Calculated results with some random noise added

Compound  Symmetry  Case  Method  Remark  Result
4H-silicon carbide  #186  O in an interstitial position complexed with N in an interstitial position (O(i)–N(i))  approximate hybrid DFT (HSE06)  N_i–O_i can rearrange into a lower defect; at or just beyond a band edge in HSE06  (-/3-) defect level above the top of the valence band 3.42 eV
hafnia (HfO2)  #29  Ti at the Hf position complexed with Mg at the Hf position (Ti(Hf)–Mg(Hf))  approximate hybrid DFT (HSE06)  -  (2-/3-) defect level above the top of the valence band 4.14 eV
θ-Al2O3  C2/m  N on O's site next to a vacancy of Al  approximate hybrid DFT (HSE06)  N_O–v_Al can rearrange into a lower defect  binding energy E_b (neutral pair from neutral constituents, energy cost of separating the pair) 2.84 eV